compound	symmetry	system	theory	remark	transition level above valence band (+1/0) [eV]
orthorhombic Nb₂Pd₃Se₈	Pbam	hydrogen in an interstitial position (Hᵢ)	ML-r2SCAN with HSE06 band edges	further charges may be stable	0.87
rhombohedral Ba₃Ta₂S₈	R3̄m	aluminum substituting for sulfur (AlS)	ML-HSE06 hybrid DFT	further charges may be stable	2.09
rhombohedral CdInPSe	R3m	oxygen substituting for phosphorus (OP)	ML-r2SCAN+rVV10 with HSE06 band edges	further charges may be stable	1.30
Ag2CdSiSe3S	Cm	F on Se's site	ML-HSE06 hybrid DFT	further charges may be stable	1.48